Surrogate-model predictions

compound	space group	case	functional	result
GaP	-	As–vacancy defect pair (As_Ga–V_P)	ML-estimated HSE	binding energy for As_Ga^+2 + V_P^+1 → (As_Ga-V_P)^+3 (> 0 is attractive) 0.17 eV
ZnTe	-	In diffusing interstitially, 3+ charge state	surrogate HSE	migration barrier 1.2 eV
Al2O3	C2/m	S diffusing interstitially, θ-phase, 2+ charge state	ML-predicted r²SCAN	migration barrier 0.78 eV
α-quartz GeO2	-	Ga–Ta defect pair (Ga_O–Ta_Ge)	estimated HSE	binding energy for Ga_O^0 + Ta_Ge^+1 → (Ga_O-Ta_Ge)^+1 (> 0 is attractive) 0.69 eV